Machine-learning estimates, not calculations

According to ML-r²SCAN+rVV10, I4/mcm Mo5Ge3(100) on Fd-3m YNi2(100) has a work of separation of 2.92 J/m².
At the ML-r²SCAN+rVV10 level, cubic RbI(110) with a cubic RuAl(110) overlayer (remark: this method failed a lab check: work of separation) shows a work of separation of 0.55 J/m².
According to ML-r²SCAN+rVV10, P63/mmc Hf(0001) on Pmmn RuB2(100) has a work of separation of 4.9 J/m².
At the ML-r²SCAN+rVV10 level, monoclinic HgCdO2(11-1) with an orthorhombic BeSiN2(010) overlayer shows a work of separation of 2.43 J/m².